Machine-learning estimates for materials that may not exist (not calculations).

Calculations on the point defect Al(As) in aluminum arsenate (C2/m) (under the most favorable growth conditions for the defect) with ML-r²SCAN with HSE06 band edges (remark: further charges may be stable) yield a formation energy with Fermi level in mid gap of 2.14 eV.

Calculations on the point defect Vac(As) in FeCaAsO₅ (P1̄) (under the most favorable growth conditions for the defect) with ML-r²SCAN with HSE06 band edges (remark: further charges may be stable) yield a formation energy with Fermi level in mid gap of 5.99 eV.